To the reader: each result here is what a machine-learned model estimates the named functional would give, not a calculation or measurement. Some random noise has been added.

The short answer is that the estimated DFT-HSE06 incremental binding energy (separate cluster and interstitial minus the combined complex, all neutral) for the complex formed when the Al_i defect joins a monovacancy with one Se substituted in its first shell in diamond cubic Si is 4.95 eV.
The short answer is that the estimated DFT-r2SCAN best-site segregation energy (interface minus semiconductor interior) for a substitutional aluminum atom at an interface site in the Sn/Si (111) stack (remark: an idealized interface) is -1.0 eV.
The value we adopt for the estimated DFT-HSE06 complex binding energy (positive means attraction) for neutral pair from neutral constituents of a defect pair of a substitutional Fe impurity at the Si site and a substitutional W impurity at the Si site in zincblende Si₀.₅Ge₀.₅ (ordered alloy structure) is 0.6 eV.
For the Tl (0001)/β-gallia-structured Ga$_{2}$O$_{3}$ (100) junction incorporating boron impurities at 5.7e14 cm⁻² (remark: this method failed a lab check: a work of adhesion's change between two substrates), we find the estimated r²SCAN+rVV10 relaxed work of separation (cost per unit area of detaching the film, with the impurity on the more favourable face) to be about 0.44 J m⁻².
With estimated DFT-HSE06, the binding energy (positive if they attract) (between neutral defects) for Sb on Si's site next to interstitial Pt in diamond cubic Si (Fd-3m) is about 0.1 eV.
For a film of Na (110) on baddeleyite-structured ZrO$_{2}$ (111) with 14.2 atoms of magnesium per square nanometre at the interface (remark: this method failed a lab check: a work of adhesion's change between two substrates), the estimated r²SCAN+rVV10 relaxed separation energy per unit area is 0.76 J m⁻².
